Values estimated by a neural network for known or invented materials.

Within ML-r2SCAN+rVV10, the NiSi(011)/Ir(001) interface is found to have an equilibrium interface separation deq of 1.52 Å. Y(0001) on TiO2-ended BaTiO3(001) (cubic perovskite structure) was studied in ML-r2SCAN+rVV10, where its equilibrium interface separation deq equals 1.58 Å. Within ML-r2SCAN+rVV10, Al(001) on AlF3(01−12) (rhombohedral trifluoride structure) is found to have an equilibrium interface separation deq of 2.03 Å. Within ML-r2SCAN+rVV10, the BaO-terminated BaSnO₃(001)/Al(111) interface is found to have an equilibrium interface separation deq of 2.52 Å. Within ML-r2SCAN+rVV10, the BaF₂(111)/Co(0001) interface is found to have an equilibrium interface separation deq of 2.26 Å. Cr(110) on BaO-ended BaTiO3(001) (cubic perovskite structure) was studied in ML-r2SCAN+rVV10, where its equilibrium interface separation deq equals 2.55 Å. Within ML-r2SCAN+rVV10, Bi(0001) on MgO(001) (rock salt structure) is found to have an equilibrium interface separation deq of 3.35 Å. Zr(0001) on Li-ended LiAlO2(101) (γ-LiAlO2 structure) was studied in ML-r2SCAN+rVV10, where its equilibrium interface separation deq equals 1.66 Å. Within ML-r2SCAN+rVV10, the Sb₂O₃(100)/Pd(001) interface is found to have an equilibrium interface separation deq of 2.00 Å. Within ML-r2SCAN+rVV10, the LiCl(110)/Ag(001) interface is found to have an equilibrium interface separation deq of 2.68 Å. the HfSi(210)/Tl(0001) interface was studied in ML-r2SCAN+rVV10, where its equilibrium interface separation deq equals 2.33 Å. Within ML-r2SCAN+rVV10, the YSi(111)/Ru(0001) interface is found to have an equilibrium interface separation deq of 1.89 Å.